Output of a DFT surrogate for possibly hypothetical materials (not first-principles results)

| crystal | symmetry | method | interband ε2 (5 eV) |
|---|---|---|---|
| V3Cr2Ga | P4/mmm | ML-r²SCAN | 9.6 |
| BaZrRh2 | P4/mmm | ML-r²SCAN | 8.9 |
| Sr5IrSn2 | Pbam | ML-r²SCAN | 4.68 |
| Pd2Y5 | C2/c | ML-r²SCAN | 6.00 |
| Y3CdN2 | P63/mmc | ML-r²SCAN | 5.11 |
| La2Cu3Bi5 | P-4m2 | ML-r²SCAN | 7.58 |
| Ru2MoTi | P4/mmm | ML-r²SCAN | 14.1 |
| Cr2PtZn | Pmmm | ML-r²SCAN | 8.48 |
| Sr2BaAg2Al7 | R-3m | ML-r²SCAN | 4.34 |
| La2Cu2Zn3 | C2/m | ML-r²SCAN | 6.79 |
| Co3Al2Si | P4/mmm | ML-r²SCAN | 8.8 |
| VNi12AuZn2 | P-62c | ML-r²SCAN | 6.43 |
| Cu3Mo3Ir15Pd2Pt22 | P3m1 | ML-r²SCAN | 6.02 |
| NdPt2N2 | P4/mmm | ML-r²SCAN | 6.76 |
| Sc6Cr2GaAs4 | P4/nmm | ML-r²SCAN | 9.2 |
| Dy4PtZn | F-43m | ML-r²SCAN | 6.31 |
| Sr3HgGe2Rh9 | Immm | ML-r²SCAN | 5.10 |
| VRuCo | P6_3/mmc | ML-r²SCAN | 9.4 |
| RuB3 | Cmmm | ML-r²SCAN | 11.2 |
| GaNiPdPt | P4mm | ML-r²SCAN | 6.63 |
| LaZn2Sn2 | I4/mmm | ML-r²SCAN | 6.26 |
| YTi4Ru5 | P4/mmm | ML-r²SCAN | 12.5 |
| Ca3GaN | Pnma | ML-r²SCAN+rVV10 | 4.49 |
| SrTi5Fe4 | P4/mmm | ML-r²SCAN | 8.16 |